MgGa₂Te₄ (P4̄2m)
functional: ML-r2SCAN+rVV10
hole eff. mass: 0.6 mₑ

Ba₃Lu₂WO₉ (Immm)
functional: ML-r²SCAN
hole eff. mass: 1.9 mₑ

C₅Cs₇N₅O₆ (P1̄)
functional: ML-r2SCAN+rVV10
hole eff. mass: 25 mₑ

ZnSnF₄ (C2)
functional: ML-r2SCAN+rVV10
hole eff. mass: 2.1 mₑ

MgH₄Si₄O₆ (I222)
functional: ML-r²SCAN
hole eff. mass: 4 mₑ

BaY₂S₄ (Pnma)
functional: ML-r²SCAN
hole eff. mass: 1.0 mₑ

Rb8Ni3S8 (C2/m)
functional: ML-r2SCAN+U
hole eff. mass: 12 mₑ

K₄UO₂(CO₃)₃ (C2/c)
functional: ML-r²SCAN
hole eff. mass: 19 mₑ

FrLa₂CuS₄ (Cmcm)
functional: ML-r2SCAN+rVV10
hole eff. mass: 2.2 mₑ

DySnSbO₆ (P312)
functional: ML-r2SCAN+rVV10, averaged at 300 K
average hole effective mass: 5 mₑ

Na₅Li₅PuTlSe₁₀ (P1̄)
functional: ML-r2SCAN+rVV10
hole eff. mass: 2.3 mₑ

scandium sulfate (R3̄c)
functional: ML-r²SCAN
hole eff. mass: 6 mₑ

VSiF7 (P-3)
functional: ML-r2SCAN+U
hole eff. mass: 28 mₑ

FrK3Br4 (C2)
functional: ML-r2SCAN+rVV10
hole eff. mass: 4 mₑ

Na₂HGeO₃·5H₂O (Pmn2₁)
functional: ML-r2SCAN+rVV10
hole eff. mass: 22 mₑ

Ba2Ca(OH)6 (P21/c)
functional: ML-r²SCAN
hole eff. mass: 6 mₑ

Tl₂P₂S₆ (Immm)
functional: ML-r2SCAN+rVV10
hole eff. mass: 1.4 mₑ

K₂Sc₂HfTe₆ (C2/m)
functional: ML-r2SCAN+rVV10
hole eff. mass: 0.4 mₑ

Ba₃PbCl₄F₄ (P4mm)
functional: ML-r²SCAN
hole eff. mass: 4 mₑ

sodium beryllium phosphate (Immm)
functional: ML-r²SCAN
hole eff. mass: 3.2 mₑ

BaTcSn₃Mo₃O₁₆ (Pnna)
functional: ML-r2SCAN, averaged at 300 K, over all directions
average hole effective mass: 6 mₑ

SrTe₂ (I4/mcm)
functional: ML-r²SCAN
hole eff. mass: 0.4 mₑ

calcium magnesium nitride (P3̄m1)
functional: ML-r2SCAN, without spin-orbit coupling, averaged at 300 K, over all directions
average hole effective mass: 1.1 mₑ

BaNiAs₂O₇ (P2₁/c)
functional: ML-r2SCAN+U
hole eff. mass: 19 mₑ

Ti₂V₆Si₃GeO₂₄ (P2₁/m)
functional: ML-r2SCAN+U
hole eff. mass: 12 mₑ

C₃₂H₂₈Cu₂F₄O₁₂ (P1̄)
functional: ML-r2SCAN+rVV10
hole eff. mass: 19 mₑ

RbK₃Na₄Cl₈ (R3̄m)
functional: ML-r2SCAN+rVV10
hole eff. mass: 4 mₑ

CsNaCu2S2 (P-3m1)
functional: ML-r²SCAN
hole eff. mass: 0.7 mₑ

Ca₃GaGe₆Cl₂₁ (Pnnm)
functional: ML-r2SCAN+rVV10
hole eff. mass: 4 mₑ

Ca₃In₂Ge₃O₁₂ (Ia3̄d)
functional: ML-r²SCAN
hole eff. mass: 7 mₑ

SrZrBr₆ (P3̄1c)
functional: ML-r2SCAN+rVV10
hole eff. mass: 4 mₑ

Co2PdRhO6 (R3)
functional: ML-r2SCAN+U
hole eff. mass: 3 mₑ